Surrogate-model predictions

| Compound | Space group | System | Method | Remark | Result |
|---|---|---|---|---|---|
| HfO2 | Pca21 | interstitial Be next to interstitial H | ML-estimated HSE06 | - | binding energy (positive if they attract) (Be_i(0) + H_i(-1) → Be_i–H_i(-1)) 0.41 eV |
| θ-Al2O3 | - | single Te atom replacing O as a nearest neighbour of one In atom in place of a host Al atom | ML-estimated HSE06 | - | defect-pair binding energy for In_Al(0) + Te_O(0) → In_Al–Te_O(0) 0.25 eV |
| hexagonal GaN | - | In_Ga-Nb_Ga pair | ML-HSE06 | - | binding energy of the pair in charge state +1 0.11 eV |
| 3C-SiC | - | Al_Si-Sr_Si complex | ML-estimated HSE06 | - | reaction energy gain for Al_Si(-1) + Sr_Si(-1) → Al_Si–Sr_Si(-2) -0.16 eV |
| BN | - | mobile interstitial Cr in charge state +3, hexagonal | ML-predicted r2SCAN | - | migration energy 0.9 eV |
| beta-Ga2O3 | C2/m | N interstitial adjacent to F on the O sublattice | estimated HSE06 | - | binding energy (positive if they attract) (F_O(+1) + N_i(+1) → F_O–N_i(+2)) -0.36 eV |
| HfZrO4 | Pc | Sr substituting for Hf paired with Al on the Hf sublattice at nearest-neighbour distance, an ordered alloy | ML-HSE06 | shallow levels aren't counted | ε(-1/-3) − E_V 1.85 eV |
| ZnO | - | Zn-site Mo with an adjacent Zn vacancy, q = +2, wurtzite | ML-estimated r2SCAN | - | diffusion barrier 1.9 eV |
| silicon | - | Ge_Si-Mn_i pair | surrogate HSE06 | - | binding energy (positive if they attract) (Fermi level at mid-gap) 0.05 eV |
| InGaZnO4 | P2/m | Lu_In-W_In pair, an ordered alloy | ML-estimated HSE06 | shallow levels aren't counted | thermodynamic +3/+2 level above the valence band 2.08 eV |